MgAl2Te4 in R-3m, (0001) surface / ML-r²SCAN / ionization potential: 4.73 eV
monoclinic Rb₂Mo₂O₇(100) in No. 15 / ML-r²SCAN / ionization potential: 6.63 eV
tetragonal Tl₂HgSnTe₄(100) in No. 121 / ML-r2SCAN+rVV10 / ionization potential: 5.35 eV
tetragonal AgBaPoBr(102) in No. 129 / ML-r²SCAN / ionization potential: 4.21 eV
orthorhombic RbLuHgTe₃(010) in No. 63 / ML-r2SCAN+rVV10 / ionization potential: 2.94 eV
rhombohedral TlAsO₂(0001) in No. 166 / ML-r²SCAN / ionization potential: 5.05 eV
orthorhombic YAlSiO₅(201) in No. 62 / ML-r²SCAN / ionization potential: 6.80 eV
orthorhombic MnSb₂O₆(010) in No. 60 / ML-r²SCAN / ionization potential: 5.95 eV